These calculated values have been blurred a little, so none is exact

1. 4H-SiC, Ga on Si's site next to interstitial C: approximate HSE06 (remark: at or just beyond a band edge in HSE06) transition level above valence band (+3/+1) -0.33 eV
2. β-Ga2O3, Be on Ga's site next to Ti on Ga's site: approximate HSE06 (remark: the host may rearrange around Be_Ga–Ti_Ga(+2)) +2/+1 ionization level above the VBM 0.45 eV
3. rutile SnO2 in P42/mnm, Zn in place of one Sn atom next to an O vacancy: approximate HSE06 ε(+2/+1) above the valence band maximum 0.32 eV
4. hexagonal La2O3 in P-3m1, Zr_La-O_i pair: approximate HSE06 transition level above valence band (+1/-1) 1.96 eV
5. zinc-blende GaSb in F-43m, Be on Ga's site next to a vacancy of Sb: approximate HSE06 +2/0 level relative to the VBM 0.68 eV
6. α-Al2O3 in R-3c, C at a site normally held by O and the Cl_O substitutional defect on neighbouring sites: approximate HSE06 (remark: C_O–Cl_O(+7) has rearranged away from the named sites; C_O–Cl_O(+7) may not be converged; C_O–Cl_O(+5) may not be converged; the host may rearrange around C_O–Cl_O(+5); the host may rearrange around C_O–Cl_O(+7)) thermodynamic +7/+5 level above the valence band 0.11 eV
7. 2H-AlN, N_i interstitial: approximate HSE06 E(+3/+2) − E_VBM 0.17 eV
8. HfZrO4 in Pc, Sc_Hf-Ti_Hf pair, an ordered alloy: approximate HSE06 (remark: the host may rearrange around Sc_Hf–Ti_Hf(+1); the host may rearrange around Sc_Hf–Ti_Hf(+2)) E(+2/+1) − E_VBM -0.13 eV
9. baddeleyite (ZrO2), N at a site normally held by O as a nearest neighbour of the La-on-Zr substitution: approximate HSE06 position of the 0/-2 level above the VBM 2.47 eV
10. bixbyite In2O3 in Ia-3, O_i interstitial: approximate HSE06 (+2/+1) level measured from the valence band maximum 0.51 eV
11. zinc-blende ZnTe, single Zn vacancy immediately neighbouring the N-on-Te substitution: approximate HSE06 (remark: N_Te–v_Zn can rearrange into a lower defect) -1/-2 level relative to the VBM 0.45 eV
12. wurtzite BeO, V_Be-V_Be pair: approximate HSE06 (remark: v_Be–v_Be(-3) may not be converged; v_Be–v_Be(-4) may not be converged; v_Be–v_Be can rearrange into a lower defect) -3/-4 ionization level above the VBM 3.76 eV
13. diamond cubic Si in Fd-3m, B_Si substitutional defect with In occupying one Si site as its nearest neighbour: approximate HSE06 -1/-2 level, VBM-referenced 0.35 eV
14. bulk 2H-MoS2, C_S-W_Mo complex: approximate HSE06 transition level above valence band (0/-1) 0.93 eV
15. anatase TiO2 in I41/amd, Al_Ti-N_O complex: approximate HSE06 (remark: Al_Ti–N_O(+6) may not be converged) (+6/+4) level measured from the valence band maximum 2.07 eV
16. α-quartz SiO2, Li at an interstitial site with the S_O substitutional defect as its nearest neighbour: approximate HSE06 (remark: S_O–Li_i(+1) is lower with its parts further apart; the host may rearrange around S_O–Li_i(-1)) transition level above valence band (+1/-1) 6.33 eV